crystal	symmetry	case	method	remark	result
tetragonal AgSn2Se4	I-4, No. 82	-	ML-r2SCAN+rVV10	-	mean atomic volume 28.8 Å³/atom
trigonal SnS2(0001)/cubic Si(111) junction, lattice match 2	-	-	ML-r2SCAN+rVV10	-	interface dipole potential step ΔV 1.20 eV
Bi3AuSb6Te2	R-3	-	ML-r²SCAN	-	imaginary part of the interband dielectric function at 1 eV 72
RuSc6Al6	Imm2	-	ML-r²SCAN	-	single-crystal elastic constant C11 169 GPa
tetragonal RuPO4	I4_1md, No. 109	-	ML-PBEsol+U	-	largest longitudinal piezoelectric charge coefficient 1.1 pC/N
Si0.28125Ge0.71875/Si0.90625Ge0.09375 on Si0.75Ge0.25(001)	-	-	ML-HSE06+SOC	-	predicted energy gap of Si0.28125Ge0.71875 0.75 eV
orthorhombic Hf2Ir5Rh	Pbam, No. 55	-	ML-r²SCAN	-	633 nm reflectance 55.1 %
Ca2Cu4ZnAs3	P-4m2	-	ML-r²SCAN	-	imaginary part of the interband dielectric function at 1.5 eV 13.5
rhombohedral Li8ThSe6	R-3, No. 148	T = 300 K	ML-r²SCAN	-	median phonon mean free path for heat conduction 28.8 nm
Sr3Ga10TiO20	C2/m	-	ML-r2SCAN+SOC	-	spin-orbit-induced spin splitting in the conduction band 0.0 meV
tetragonal Nd2Mo3O12	P4_2/mmc, No. 131	-	ML-r²SCAN	4f levels left out	pressure coefficient of the band gap dE_g/dP 14 meV/GPa
tetragonal La2Cu2GaO4Te2	I4/mmm, No. 139	-	ML-r2SCAN+rVV10	-	single-crystal elastic constant C33 82 GPa